Machine-learning estimates, not calculations

At the ML-predicted r²SCAN+rVV10 level, the TaC (100)/TaNi₂ (112) interface shows a work of separation of 4.32 J m⁻². According to ML-predicted r²SCAN+rVV10, the BaMg₂As₂ (0001)/cubic LaAlO₃ (110) interface has a work of separation of 1.07 J m⁻². According to ML-predicted r²SCAN+rVV10, the CuPN₂ (101)/Ca₄As₂O (001) interface has a work of separation of 2.24 J m⁻². According to ML-predicted r²SCAN+rVV10, the LaNi₂ (100)/monoclinic BiVO₄ (010) interface (remark: this method failed a lab check: work of separation) has a work of separation of 1.95 J m⁻². According to ML-predicted r²SCAN+rVV10, the HfTe₃ (001)/InS (010) interface (remark: this method failed a lab check: work of separation) has a work of separation of 0.28 J m⁻². At the ML-predicted r²SCAN+rVV10 level, P63/mmc MgMoN2(10-10) on R-3 CrGeTe3(0001) shows a work of separation of 0.94 J m⁻². According to ML-predicted r²SCAN+rVV10, the Ir₂Si (001)/Bi (0001) interface has a work of separation of 1.79 J m⁻². At the ML-predicted r²SCAN+rVV10 level, the VRh₃ (110)/cubic La (110) interface shows a work of separation of 4.44 J m⁻². According to ML-predicted r²SCAN+rVV10, the KErTe₂ (0001)/MgBr₂ (0001) interface has a work of separation of 0.18 J m⁻². At the ML-predicted r²SCAN+rVV10 level, the Ti (101̄0)/Pt₃Si (111̄) interface shows a work of separation of 5.48 J m⁻². At the ML-predicted r²SCAN+rVV10 level, the Ti₅Se₄ (110)/TiSi (001) interface shows a work of separation of 1.82 J m⁻². According to ML-predicted r²SCAN+rVV10, the BaGeO₃ (001)/BaZnO₂ (101̄0) interface has a work of separation of 1.16 J m⁻². At the ML-predicted r²SCAN+rVV10 level, Pbca PdSe2(001) on R-3m Cs2O(10-14) shows a work of separation of 0.57 J m⁻². At the ML-predicted r²SCAN+rVV10 level, the Na₃P (101̄0)/SrCaSi (100) interface shows a work of separation of 1.01 J m⁻². According to ML-predicted r²SCAN+rVV10, the YMg (100)/LaRu₂ (111) interface has a work of separation of 2.53 J m⁻². According to ML-predicted r²SCAN+rVV10, the TiAlN₂ (110) [rock salt (100)]/tetragonal PbTiO₃ (210) interface (remark: this method failed a lab check: work of separation) has a work of separation of 2.28 J m⁻². According to ML-predicted r²SCAN+rVV10, the HfB₂ (112̄0)/Ta₂O₅ (100) interface (remark: this method failed a lab check: work of separation) has a work of separation of 2.06 J m⁻². According to ML-predicted r²SCAN+rVV10, the AgLaOS (102)/AgAlSe₂ (101) interface has a work of separation of 0.66 J m⁻². At the ML-predicted r²SCAN+rVV10 level, the MgAu (111)/NbIr₃ (110) interface shows a work of separation of 3.82 J m⁻². At the ML-predicted r²SCAN+rVV10 level, the Al (111)–PdSi (111) interface (remark: this method has passed no lab check, and failed one on pairs that react) shows a work of separation of 2.29 J m⁻². At the ML-predicted r²SCAN+rVV10 level, the OsAl₂ (110)/SrCuAs (101̄0) interface shows a work of separation of 1.88 J m⁻². At the ML-predicted r²SCAN+rVV10 level, the CaPtO₃ (010)/AlGaN₂ (010) [wurtzite (10-10)] interface shows a work of separation of 1.21 J m⁻². According to ML-predicted r²SCAN+rVV10, P63/mmc Nb2GaC(0001) on Fm-3m CaTe(100) (remark: this method failed a lab check: work of separation) has a work of separation of 1.46 J m⁻². At the ML-predicted r²SCAN+rVV10 level, the Ni₃Se₂ (011̄2)/orthorhombic SrZrO₃ (001) interface (remark: this method failed a lab check: work of separation) shows a work of separation of 0.91 J m⁻². According to ML-predicted r²SCAN+rVV10, the PdSb₂ (111)/TaB₂ (0001) interface has a work of separation of 3.17 J m⁻². At the ML-predicted r²SCAN+rVV10 level, the Mo (100)/Zr (0001) interface shows a work of separation of 4.78 J m⁻². According to ML-predicted r²SCAN+rVV10, the MnPd (110)/TiNiSn (110) interface (remark: this method failed a lab check: work of separation) has a work of separation of 3.2 J m⁻². At the ML-predicted r²SCAN+rVV10 level, P42/mnm TiO2(110) on F-43m HoNiSb(110) shows a work of separation of 1.54 J m⁻². At the ML-predicted r²SCAN+rVV10 level, the NdZn (100)/Ir₄Si₅ (001) interface shows a work of separation of 3.38 J m⁻². At the ML-predicted r²SCAN+rVV10 level, C2/m TaAs2(10-1) on I4/mcm TiSb2(101) shows a work of separation of 1.62 J m⁻². According to ML-predicted r²SCAN+rVV10, Cu3Au(111) on BaO-ended BaZrO3(001) (cubic perovskite structure) (remark: this method failed a lab check: a work of adhesion's change between two substrates) has a work of separation of 0.93 J m⁻². At the ML-predicted r²SCAN+rVV10 level, the Hf (101̄1)/NaCl (110) interface (remark: this method failed a lab check: work of separation) shows a work of separation of 0.79 J m⁻².